K2CuCl4? ML-estimated band gap is 1.87 eV.

CsLaSe<sub>3</sub>Zn? ML-estimated band gap is 3.41 eV.

ClEu (I4/mmm)? ML-estimated formation enthalpy is -2.2 eV per atom.

AsHoTe? ML-estimated band gap is 0.59 eV.